Output of a DFT surrogate

[ML-r2SCAN+rVV10] Pu2TlCsCl8 (space group P2/m): Debye temperature from the mean phonon frequency = 233 K
[ML-r2SCAN+rVV10] SrBa4S5 (space group R-3m): Debye temperature from the mean phonon frequency = 268 K
[ML-DFT (r2SCAN)] Rh2NiO9 (space group R-3m): Debye temperature from the mean phonon frequency = 721 K
[ML-r2SCAN+rVV10] beta-K2SO4-type cesium tetrachlorozincate: Debye temperature from the mean phonon frequency = 227 K
[ML-r2SCAN+rVV10] GaO (gallium monoxide) (space group R-3m): Debye temperature from the mean phonon frequency = 643 K
[ML-DFT (r2SCAN)] Hf2OP2 (space group I4/mmm): Debye temperature from the mean phonon frequency = 496 K
[ML-DFT (r2SCAN)] In3Ba (space group Pm-3m): Debye temperature from the mean phonon frequency = 139 K
[ML-r2SCAN+rVV10] In3AgP2Po2 (space group P-4m2): Debye temperature from the mean phonon frequency = 270 K
[ML-DFT (r2SCAN)] ErAs (space group Fm-3m): Debye temperature from the mean phonon frequency = 260 K
[ML-r2SCAN+U] Mo2GaCsO8 (space group P-3): Debye temperature from the mean phonon frequency = 702 K
[ML-DFT (r2SCAN)] SnZnTi2Se4 (space group P31m): Debye temperature from the mean phonon frequency = 285 K
[ML-DFT (r2SCAN)] GaMnRuTi (space group F-43m): Debye temperature from the mean phonon frequency = 343 K
[ML-r2SCAN+U] CaTi3Ni4O12 (space group P1): Debye temperature from the mean phonon frequency = 710 K
[ML-r2SCAN+U] MgAgF5 (space group P-1): Debye temperature from the mean phonon frequency = 543 K
[ML-DFT (r2SCAN)] Pt12Ni6AlMg6Tb3 (space group P1): Debye temperature from the mean phonon frequency = 305 K
[ML-DFT (r2SCAN)] Sn3GaSc5 (space group P6_3/mcm): Debye temperature from the mean phonon frequency = 287 K